Estimates, from a fitted model

For each compound: ML-estimated dielectric constant; ML-estimated volume per atom [Å³/atom]; ML-estimated shear modulus [GPa]
Zr3SnO8 is 22.2 11.5 77
indium aluminum oxide InAlO$_{3}$ is 11.4 10.7 100
Ba2Mg4Sb2I4O13 is 8.7 18.6 25.8
NiTePdO$_{6}$ is 10.8 10.9 72
PrSnSbO$_{6}$ is 13.2 13.8 63
scandium gallium fluoride Sc$_{2}$GaF$_{9}$ is 6.4 15.0 44.8
strontium calcium titanium oxide Sr$_{2}$CaTi$_{2}$O$_{7}$ is 116 12.6 87
cobalt manganese tantalum sulfide CoMn$_{2}$TaS$_{6}$ is 20.7 18.1 34.2
CaW0.93Mo0.07O4 [I41/a] is 10.3 13.0 36.7
Ba$_{2}$In$_{0.6}$Al$_{0.4}$TaMo$_{0.02}$S$_{6.06}$ is 24.6 24 26.3
Al$_{2}$Ge$_{3}$Er$_{2}$O$_{11}$ is 10.5 11.3 79
barium titanium hafnium oxide BaTi$_{0.3}$Hf$_{0.7}$O$_{3}$ is 54 14.0 105
calcium rhodium niobium oxide Ca$_{2}$RhNbO$_{6}$ [#14] is 23.3 11.7 85
Ca0.2Sr0.8Co0.92Al0.16Si1.92O6 is 8.2 11.8 58
lithium manganese selenide Li$_{2}$MnSe$_{3}$ is 14.7 19.4 20.8
Ca0.28Sr0.72MnO3 is 40.0 11.2 92
plumbic iodide is 8.0 44 5.6
Ba$_{3}$Yb$_{2}$S$_{5}$Cl$_{2}$ is 13.0 27 24.6
Cs$_{3}$Fe$_{3}$Co$_{2}$O$_{3}$F$_{10}$ is 7.8 16.5 20.4
RbNdNb$_{2}$Sn$_{3}$O$_{10}$ is 44.3 16.4 34.6
GaYSeO6 is 11.7 11.6 71
cesium rubidium tungsten chloride CsRb$_{2}$WCl$_{7}$ is 5.9 30 6.7
strontium manganese niobium oxide Sr$_{3}$MnNb$_{2}$O$_{9}$ [#164] is 41.6 13.1 73
barium calcium zirconium oxide Ba$_{0.4}$Ca$_{0.6}$ZrO$_{3}$ is 43.3 13.8 94